Estimated by a model fitted to DFT

| crystal | method | remark | work of separation [J m⁻²] |
|---|---|---|---|
| Ba(110) on Al2O3(0001) (corundum structure) | ML-predicted r2SCAN+rVV10 | this method failed a lab check: a work of adhesion's change between two substrates | 1.59 |
| C15 MgCu2(110)/tetragonal NbPd3(001) | ML-predicted r2SCAN+rVV10 | - | 3.62 |
| Pm-3m YZn(100) on I-42d ZnGeAs2(100) | ML-predicted r2SCAN+rVV10 | this method failed a lab check: work of separation | 2.6 |
| monoclinic Ni3Sn4(001)/cubic PmPo(100) | ML-predicted r2SCAN+rVV10 | - | 1.39 |
| cubic CdS(100)/orthorhombic Sr2Sn(001) | ML-predicted r2SCAN+rVV10 | - | 1.25 |
| orthorhombic YSi(010)/tetragonal Ga2AsP(100) [zincblende (110)] | ML-predicted r2SCAN+rVV10 | this method failed a lab check: work of separation | 1.57 |
| fcc Pt(100)/hexagonal PtSn(10-11) | ML-predicted r2SCAN+rVV10 | - | 3.49 |
| orthorhombic GeS(100)/anti-PbCl2-type Cs2S(101) | ML-predicted r2SCAN+rVV10 | - | 0.39 |
| Pnma Nb2C(100) on P42/mnm NiF2(110) | ML-predicted r2SCAN+rVV10 | this method failed a lab check: work of separation | 1.59 |
| Cc Cu2SiSe3(010) on P63/mmc YSF(10-10) | ML-predicted r2SCAN+rVV10 | - | 0.79 |
| P4/mbm Nb3B2(100) on I4/mcm Zr2Ni(101) | ML-predicted r2SCAN+rVV10 | - | 4.34 |
| tetragonal Ba2CaWO6(110)/orthorhombic Sr2Nb2O7(010) | ML-predicted r2SCAN+rVV10 | - | 0.93 |
| Pm-3m HoTl(110) on R-3m B6P(10-11) | ML-predicted r2SCAN+rVV10 | this method failed a lab check: work of separation | 2.95 |
| cubic Nb3Al2C(100)/tetragonal Sr4P2O(001) | ML-predicted r2SCAN+rVV10 | this method failed a lab check: work of separation | 1.93 |
| cubic Laves phase YNi2(100)/CsCl-type TbZn(100) | ML-predicted r2SCAN+rVV10 | - | 3.34 |
| tetragonal PbTiO3(100)/cubic MgAl2O4(100) | ML-predicted r2SCAN+rVV10 | - | 2.21 |